Estimates for ideal, clean interfaces

ML-estimated r2SCAN+rVV10 predicts that R-3m MoB2(10-14) on I41/amd Sn(100) has a work of separation of 1.9 J/m^2.